Estimates, from a fitted model

ML-estimated E_g [eV]:
LaKSiS<sub>4</sub> 3.86
NbCu<sub>2.25</sub>Ag<sub>0.75</sub>Se<sub>4</sub> (P-43m, no. 215) 2.10
ZrK<sub>2</sub>N<sub>2</sub> (C2/m, no. 12) 2.24
Ca<sub>0.97</sub>Sr<sub>0.03</sub>I<sub>2</sub> 5.94
CsPbBr<sub>0.21</sub>Cl<sub>2.79</sub> 2.91
Tb<sub>2</sub>Li<sub>5</sub>Ge<sub>3</sub>F<sub>17</sub> 5.85
Zn2TeCrO7 2.70
GaSnSe<sub>1.87</sub>Te<sub>0.13</sub> 1.30